Machine-learning estimates, not calculations

[ML-HSE06] zinc-blende ZnSe, first-neighbour pair formed by N at an interstitial site and substitutional Re on the Zn site: binding energy (positive if they attract) (between neutral defects) = 1.82 eV
[estimated HSE06] h-BN (P63/mmc), first-neighbour pair formed by Zn at a site normally held by B and Fe at an interstitial site: binding energy (positive if they attract) (Zn_B(0) + Fe_i(+1) → Zn_B–Fe_i(+1)) = 2.52 eV
[surrogate HSE06] wurtzite AlN, complex of Hf on the Al site and interstitial Co (remark: shallow levels aren't counted): +3/+2 level, VBM-referenced = 0.96 eV
[ML-HSE06] rock-salt MgO, In at a site normally held by Mg as a nearest neighbour of B substituting for Mg (remark: shallow levels aren't counted): location of ε(+2/0) above the valence band edge = 5.15 eV
[ML-estimated HSE06] theta-Al2O3, first-neighbour pair formed by a single Fe atom replacing Al and Ti on the Al sublattice: charge-conserving binding energy for Fe_Al(+1) + Ti_Al(+1) → Fe_Al–Ti_Al(+2) = -0.47 eV
[ML-estimated HSE06] diamond cubic Si (Fd-3m), Bi at a site normally held by Si and one Fe atom in an interstitial position side by side: binding energy when E_F lies at the valence band's top = -0.37 eV
[ML-HSE06] rutile TiO2, substitutional Ti on the O site paired with an extra Cr atom between lattice sites at nearest-neighbour distance: reaction energy gain for Ti_O(0) + Cr_i(+1) → Ti_O–Cr_i(+1) = 0.95 eV
[estimated r2SCAN] Y3Al5O12 (Ia-3d), C atom at an interstitial site carrying total charge +4, garnet: diffusion barrier = 1.44 eV